Estimates from a network trained on simulations for materials that may not exist:

the francium lithium gadolinium chloride Fr<sub>2</sub>LiGdCl<sub>6</sub> (Fm-3m) was studied in ML-r2SCAN+rVV10, where its hole effective mass equals 2.21 m_e.
Within ML-r2SCAN meta-GGA, a Zr<sub>2</sub>Si contact to SiGe(100) is found to have an interface energy E<sub>int</sub> of 0.68 J m⁻².
Within ML-PBEsol with spin–orbit coupling, Zr<sub>5</sub>PtBi<sub>3</sub> intermetallic (P6<sub>3</sub>/mcm) is found to have an electrical resistivity at 300 K of 76 μΩ-cm.
Within ML-r2SCAN+rVV10, amorphous Hf15Te64Se21 (remark: a learned potential made the glass) is found to have a Young's modulus (Y) of 22.9 GPa.
RhTa<sub>7</sub>Nb<sub>7</sub>ReO<sub>40</sub> (P1) was studied in ML-r2SCAN meta-GGA, where its isotopically pure average lattice thermal conductivity at 300 K (r2SCAN, BTE) equals 2.86 W/(m K).
Oxygen vacancy (V<sub>O</sub>) diffusion in aluminum iridium oxide AlIrO<sub>4</sub> (C2/m) (ion charge: -2, path: the easiest) was studied in ML-HSE06 on a learned potential's paths, where its activation energy for migration equals 1.82 eV.
Li<sub>2</sub>BaP<sub>2</sub>O<sub>7</sub> (P2/m) (at 300 K) was studied in ML-r2SCAN meta-GGA, where its lattice thermal conductivity κ<sub>l</sub> in the absence of isotopic disorder equals 1.95 W/(m K).
The (001) surface of TiPd2 (Pnma) was studied in ML-r2SCAN meta-GGA, where its E<sub>ads</sub>(H) from r2SCAN equals -0.53 eV.